## Nb3Ga on GaAs (001)
ML-r2SCAN with HSE06 band edges results
remark: this method failed a lab check
Schottky barrier height for electrons: 0.6 eV

## PdBi2 on 3C-SiC (001)
ML-r2SCAN with HSE06 band edges results
remark: this method failed a lab check
Schottky barrier height for electrons: 0.7 eV

## ScPd on β-Ga2O3 (-201)
ML-r2SCAN with HSE06 band edges results
remark: this method failed a lab check
Schottky barrier height for electrons: -0.3 eV

## TiIr3 on AlN (0001)
ML-r2SCAN with HSE06 band edges results
remark: this method failed a lab check
Schottky barrier height for electrons: 3.2 eV

## HfIr3 on Si (111), with segregated Er
ML-r2SCAN with HSE06 band edges results
remark: this method failed a lab check; 4f levels left out
Schottky barrier height for electrons: 0.5 eV

## Au3Cu on ZnO(000-1)
ML-r2SCAN with HSE06 band edges results
remark: this method failed a lab check
Schottky barrier height for electrons: 0.9 eV

## Sc2Sb on InP (001)
ML-r2SCAN with HSE06 band edges results
remark: this method failed a lab check
Schottky barrier height for electrons: 0.1 eV

## YH2 on CdTe(001)
ML-r2SCAN with HSE06 band edges results
remark: this method failed a lab check
Schottky barrier height for electrons: 0.0 eV

## NiSi on Ge (111)
ML-r2SCAN with HSE06 band edges results
remark: this method failed a lab check
Schottky barrier height for electrons: 0.6 eV

## CuAl2 on GaAs (110)
ML-r2SCAN with HSE06 band edges results
remark: this method failed a lab check
Schottky barrier height for electrons: 0.6 eV

## α-FeSi2 on 6H-SiC (000-1)
ML-r2SCAN with HSE06 band edges results
remark: this method failed a lab check
Schottky barrier height for electrons: 0.9 eV

## Yb3Si5 on BAs (001)
ML-r2SCAN with HSE06 band edges results
remark: this method failed a lab check
Schottky barrier height for electrons: 1.1 eV

## NbRh3 on InGaAs2(110)
ML-r2SCAN with HSE06 band edges results
remark: this method failed a lab check
Schottky barrier height for electrons: 0.0 eV

## RuO2 on AlN (000-1)
ML-r2SCAN with HSE06 band edges results
remark: this method failed a lab check
Schottky barrier height for electrons: 4.1 eV

## ErZn12 on Ge(111)
ML-r2SCAN with HSE06 band edges results
remark: this method failed a lab check; 4f levels left out
Schottky barrier height for electrons: 0.5 eV

## ZrAl3 on O-terminated diamond(110)
ML-r2SCAN with HSE06 band edges results
remark: this method failed a lab check
Schottky barrier height for electrons: 3.0 eV